Values estimated by a neural network for real and hypothetical materials

With ML-r²SCAN+rVV10 with HSE06 band edges, we obtain for Sc2O3 (100)/SiC2N4 (110) a valence band offset Ev(Sc2O3) − Ev(SiC2N4) of -0.3 eV. With ML-r²SCAN+rVV10 with HSE06 band edges, we obtain for BaPdS2 (010)/InP (100) a valence band offset Ev(BaPdS2) − Ev(InP) of -0.6 eV. Calculations on MgH2 (100)/TeO2 (100) with ML-r²SCAN+rVV10 with HSE06 band edges yield a valence band offset Ev(MgH2) − Ev(TeO2) of 0.0 eV. With ML-r²SCAN+rVV10 with HSE06 band edges, we obtain for Zn2PN3 (100)/SnO2 (101) a valence band offset Ev(Zn2PN3) − Ev(SnO2) of 1.3 eV.